Output of a DFT surrogate for possibly hypothetical materials.

ML-DFT-r2SCAN predicts that the Nb$_5$Te$_4$/InP(110) contact has an interface energy E$_{int}$ of 0.51 J m⁻².
ML-DFT-r2SCAN predicts that the ScIr/InP(110) contact has an interface energy E$_{int}$ of 0.30 J m⁻².